{"formula": "a-Hf₀.₅₈Ta₀.₄₂O₂.₂₁", "xc": "ML-r²SCAN+rVV10", "remark": "a learned potential made the glass", "energy of formation ΔEf [eV/atom]": -3.42}
{"formula": "a-N₀.₅₅Ti₀.₃B₀.₁₅ (ρ = 1.640 g/cm³)", "xc": "ML-r²SCAN+rVV10", "remark": "a learned potential made the glass", "energy of formation ΔEf [eV/atom]": -1.36}
{"formula": "amorphous aluminum silicon yttrium oxynitride (Al₀.₆₂Si₀.₁₉Y₀.₁₉O₀.₉₅₃N₀.₄₂₈)", "xc": "ML-r²SCAN+rVV10", "remark": "a learned potential made the glass", "energy of formation ΔEf [eV/atom]": -2.67}
{"formula": "a-As₀.₅₂Te₀.₃Se₀.₁₈", "xc": "ML-r²SCAN+rVV10", "remark": "a learned potential made the glass", "energy of formation ΔEf [eV/atom]": 0.08}
{"formula": "amorphous Si95N5 at 1.890 g/cm³", "xc": "ML-r²SCAN+rVV10", "remark": "a learned potential made the glass", "energy of formation ΔEf [eV/atom]": 0.29}
{"formula": "a-Ge₀.₆₃Pb₀.₃₇O₁.₆₃", "xc": "ML-r²SCAN+rVV10", "remark": "a learned potential made the glass", "energy of formation ΔEf [eV/atom]": -1.64}
{"formula": "a-Sr₀.₃₂Te₀.₂₅In₀.₂₂S₀.₂₁", "xc": "ML-r²SCAN+rVV10", "remark": "a learned potential made the glass", "energy of formation ΔEf [eV/atom]": -1.16}
{"formula": "non-crystalline Si0.6Ca0.31Al0.09O1.645", "xc": "ML-r²SCAN+rVV10", "remark": "a learned potential made the glass", "energy of formation ΔEf [eV/atom]": -3.14}
{"formula": "amorphous Ti38Ta32Al30 oxide", "xc": "ML-r²SCAN+rVV10", "remark": "a learned potential made the glass", "energy of formation ΔEf [eV/atom]": -3.17}
{"formula": "amorphous Ti56Si29Hf15 oxide", "xc": "ML-r²SCAN+rVV10", "remark": "a learned potential made the glass", "energy of formation ΔEf [eV/atom]": -3.25}
{"formula": "amorphous Ge21Sb26As10Ba43", "xc": "ML-r²SCAN+rVV10", "remark": "a learned potential made the glass", "energy of formation ΔEf [eV/atom]": -0.77}
{"formula": "a-Ta₀.₆₁B₀.₂₁Pb₀.₁₈O₂.₀₂", "xc": "ML-r²SCAN+rVV10", "remark": "a learned potential made the glass", "energy of formation ΔEf [eV/atom]": -2.74}